So the ML-estimated φ of Pr0.6Ce0.4B5.87 is 2.7 eV.
Does anyone have the ML-estimated electron work function of RbBi0.38Sb0.62Te2 handy?
It's 4.35 eV.